* PbZrO3 (Pbam), Nb on Zr's site: an ML model of the study of a defect (r²SCAN, against HSE06's band edges) (remark: further charges may be stable) defect formation energy E_f (EF at midgap, most favorable chemical potentials) 0.32 eV